README: all listed values are machine-learned estimates of what the stated method would give and should not be cited as calculations or measurements. Some random noise has been added.

The ML-r²SCAN result for the interface segregation energy (lowest-energy interface site minus semiconductor bulk site) of an interstitial boron atom at an interface site in the a-Dy0.6Hf0.4O1.7/SiGe3(001) stack (remark: an idealized interface; a learned potential made the glass) is about -4.3 eV.
The ML-r²SCAN functional places the interfacial segregation energy (energy at the preferred interface site, taking the semiconductor interior as zero) for the Ta (bcc)/Ge(111) heterointerface hosting a single beryllium atom replacing Ge (remark: an idealized interface) at -0.4 eV.
Our ML-HSE estimate of the binding energy Eb (isolated defects minus complex) for neutral pair from neutral constituents for oxygen incorporated on the nitrogen sublattice adjacent to an oxygen interstitial defect (O(N)–O(i)) in β-Si3N4 is about 2.89 eV.
Modelling a H interstitial paired with a N interstitial (H_i–N_i) in ZnGaInO4 (P2/m, ordered alloy phase) with ML-HSE, one finds that the binding energy (positive if they attract) (between neutral defects) is 2.93 eV.
Within ML-HSE, the binding energy (positive if they attract) (between neutral defects) for Sr on Ge's site next to interstitial Nb in zinc-blende SiGe (F-43m, an ordered alloy) comes to about 2.3 eV.
